# Values estimated by a neural network for known or invented materials (not first-principles results)

[ML-r2SCAN] MgMo8N23Y7 (#15), at 300 K: cutoff frequency for 50% of the phonon heat transport = 58 cm⁻¹
[ML-r2SCAN+U] Ba2Mo3O24P6Ra (#19), at 300 K: cutoff frequency for 50% of the phonon heat transport = 40 cm⁻¹
[ML-r2SCAN] La15TmO24 (C2), at 300 K: cutoff frequency for 50% of the phonon heat transport = 43 cm⁻¹
[ML-r2SCAN] Cr2MgSe4 (#12), at 300 K: cutoff frequency for 50% of the phonon heat transport = 65 cm⁻¹